Neural-network predictions for known or invented materials (not first-principles results):

With ML-r2SCAN, we obtain for the (001) surface of TiGe [Pnma] an electron work function of 4.09 eV. Calculations on W2C(010)/hexagonal CdSe(0001)B, coincidence cell 2 with ML-r2SCAN+rVV10 (remark: this method failed a lab check) yield a W_sep of 2.30 J/m^2. With ML-r2SCAN+rVV10 with HSE06 band edges, we obtain for a Bi(01-12) contact to 1L PdS2 (remark: this method failed a lab check) an n-type barrier height of 0.46 eV. Calculations on InH4IrPtF4 [R3m] with ML-HSE06 yield an estimated band-gap energy of 1.92 eV. Calculations on La7Al10Si4Ni4 [Pnma] with ML-r2SCAN yield a free-carrier plasma frequency of 1.70 eV. Calculations on Zr2NiNaF11 [C2/m] with ML-r2SCAN+U (remark: without LO-TO splitting) yield a maximum zone-center phonon frequency (no LO-TO splitting) of 638 cm^-1. Calculations on melt-quenched amorphous Y22Nb12.9O65.2 with ML-r2SCAN (remark: a learned potential made the glass) yield a static dielectric constant ε0 of 21.2. With ML-r2SCAN, we obtain for Cu7NaO12 [Im-3] a formation energy of -0.55 eV atom⁻¹.